Estimated by a model fitted to DFT

{"compound": "Fm-3m HfO2(111) on Fm-3m LiCl(100)", "method": "ML-estimated r²SCAN+rVV10", "work of interfacial separation [J m⁻²]": 0.3}
{"compound": "PdCu3 (100) [Pm-3m] on a Ti3AlC2 (0001) [P63/mmc] substrate", "method": "ML-estimated r²SCAN+rVV10", "work of interfacial separation [J m⁻²]": 4.6}
{"compound": "MnBi (10-10) [P63/mmc] on a RbGeI3 (110) [Pm-3m] substrate", "method": "ML-estimated r²SCAN+rVV10", "remark": "this method failed a lab check: work of separation", "work of interfacial separation [J m⁻²]": 0.5}
{"compound": "NbSe3 (001) [P21/m] on a Co (10-10) [P63/mmc] substrate", "method": "ML-estimated r²SCAN+rVV10", "work of interfacial separation [J m⁻²]": 1.9}
{"compound": "YSi (001) [Cmcm] on a Mg2Sn (111) [Fm-3m] substrate", "method": "ML-estimated r²SCAN+rVV10", "remark": "this method failed a lab check: work of separation", "work of interfacial separation [J m⁻²]": 1.3}
{"compound": "Fm-3m Co(100) on Fm-3m ZrB12(100)", "method": "ML-estimated r²SCAN+rVV10", "work of interfacial separation [J m⁻²]": 4.5}
{"compound": "ZnSe2 (110) [Pa-3] on a RuTe2 (110) [Pa-3] substrate", "method": "ML-estimated r²SCAN+rVV10", "work of interfacial separation [J m⁻²]": 1.1}
{"compound": "Mo (110) [Im-3m] on a SmSI (0001) [R-3m] substrate", "method": "ML-estimated r²SCAN+rVV10", "remark": "this method failed a lab check: work of separation", "work of interfacial separation [J m⁻²]": 0.8}
{"compound": "Ti3InN (100) [Pm-3m] on a SrMg (100) [Pm-3m] substrate", "method": "ML-estimated r²SCAN+rVV10", "work of interfacial separation [J m⁻²]": 2}
{"compound": "Ti2GaN (0001) [P63/mmc] on a Ba3MgNb2O9 (0001) [P-3m1] substrate", "method": "ML-estimated r²SCAN+rVV10", "remark": "this method failed a lab check: work of separation", "work of interfacial separation [J m⁻²]": 1.9}
{"compound": "Nb3Te (111) [Pm-3n] on a SrSiO3 (10-1) [C2/c] substrate", "method": "ML-estimated r²SCAN+rVV10", "remark": "this method failed a lab check: work of separation", "work of interfacial separation [J m⁻²]": 1.1}
{"compound": "Mg3NF3 (100) [Pm-3m] on a ZnAl2Te4 (100) [I-4] substrate", "method": "ML-estimated r²SCAN+rVV10", "work of interfacial separation [J m⁻²]": 0.2}